ML estimates for materials that may not exist (not first-principles results)

crystal, symmetry, functional, cohesive energy with spin-orbit coupling [eV/atom]
La3Nd2C3N2O5, "P-4n2, #118", ML-r2SCAN, 6.7